GeO2Zn (I-42d) | ML-r²SCAN | direction-averaged coefficient of linear thermal expansion (CLTE) at room temperature: 5.9 ×10⁻⁶ K⁻¹
AsAu3S4 (Pmn21) | ML-r²SCAN, quasi-harmonic to first order | mean linear thermal expansion coefficient at room temperature from r2SCAN: 14.1 ×10⁻⁶ K⁻¹
Mn2Si (manganese silicide) (P63/mmc) | ML-r²SCAN | direction-averaged coefficient of linear thermal expansion (CLTE) at room temperature: 14.0 ×10⁻⁶ K⁻¹
CaDyScSe4 (calcium dysprosium scandium selenide) (P2/m) | ML-r²SCAN, quasi-harmonic to first order | mean linear thermal expansion coefficient at room temperature from r2SCAN: 11.9 ×10⁻⁶ K⁻¹
Ga5MnS4Te4 (P21) | ML-r²SCAN | direction-averaged coefficient of linear thermal expansion (CLTE) at room temperature: 9.8 ×10⁻⁶ K⁻¹
Pd6S (palladium sulfide) (P-421m) | ML-r²SCAN | direction-averaged coefficient of linear thermal expansion (CLTE) at room temperature: 13.1 ×10⁻⁶ K⁻¹
CaRh2O4 (calcium rhodium oxide) (Pnma) | ML-r²SCAN, quasi-harmonic to first order | mean linear thermal expansion coefficient at room temperature from r2SCAN: 7.2 ×10⁻⁶ K⁻¹
PuFeSi2 (plutonium iron silicide) (P21212) | ML-r²SCAN, quasi-harmonic to first order | mean linear thermal expansion coefficient at room temperature from r2SCAN: 10.9 ×10⁻⁶ K⁻¹
BaW2O5 (barium tungsten oxide) (C2) | ML-r²SCAN | direction-averaged coefficient of linear thermal expansion (CLTE) at room temperature: 5.2 ×10⁻⁶ K⁻¹
Ca4HfLi2O12V2 (Pbam) | ML-r²SCAN, quasi-harmonic to first order | mean linear thermal expansion coefficient at room temperature from r2SCAN: 15.1 ×10⁻⁶ K⁻¹
Ta3Nb3V2N8 (tantalum niobium vanadium nitride) (P-6m2) | ML-r²SCAN, quasi-harmonic to first order | mean linear thermal expansion coefficient at room temperature from r2SCAN: 4.9 ×10⁻⁶ K⁻¹
Ca2GaVO6 (calcium gallium vanadium oxide) (P21/c) | ML-r²SCAN, quasi-harmonic to first order | mean linear thermal expansion coefficient at room temperature from r2SCAN: 10.8 ×10⁻⁶ K⁻¹
Hf9MnSi8 (hafnium manganese silicide) (P4/mbm) | ML-r²SCAN, quasi-harmonic to first order | mean linear thermal expansion coefficient at room temperature from r2SCAN: 7.9 ×10⁻⁶ K⁻¹
As2Ge3P (C2/m) | ML-r²SCAN+rVV10, quasi-harmonic to first order | mean linear thermal expansion coefficient at room temperature from r2SCAN: 7.0 ×10⁻⁶ K⁻¹
Ca4GePdSe4 (P4/nmm) | ML-r²SCAN+rVV10, quasi-harmonic to first order | mean linear thermal expansion coefficient at room temperature from r2SCAN: 15.1 ×10⁻⁶ K⁻¹
GeHg2O4 (R-3) | ML-r²SCAN, quasi-harmonic to first order | mean linear thermal expansion coefficient at room temperature from r2SCAN: 5.0 ×10⁻⁶ K⁻¹